Values estimated by a neural network for known or invented materials (not first-principles results):

the SnO (001)/ScPt (110) interface was studied in ML-r2SCAN+rVV10 (remark: this method failed a lab check), where its work of separation equals 1.10 J/m². rhombohedral Co12Rh3Pt (R3m, no. 160) was studied in ML-r2SCAN, where its predicted band gap equals 0.00 eV. Within ML-r2SCAN, the Ir3Al/a-Al2O3 interface (remark: a learned potential made the glass) is found to have a unrelaxed work of separation of 2.04 J/m². Within ML-r2SCAN, orthorhombic Pd3Ag2Zn (Cmmm, no. 65) is found to have a shear modulus of 44.6 GPa. ScH2 on Ge(111) was studied in ML-r2SCAN, where its interface energy equals 0.50 J/m². Within ML-r2SCAN, orthorhombic Rb2CuCl2F2 (Pbam, no. 55) is found to have a mean electron mass of 12.0 m_e. Within ML-r2SCAN+rVV10, Li (110) on BeO (10−10) (remark: this method failed a lab check) is found to have a work of separation of 0.65 J/m². SrUTi16O33 (P-1) was studied in ML-HSE06, where its predicted band gap equals 1.08 eV.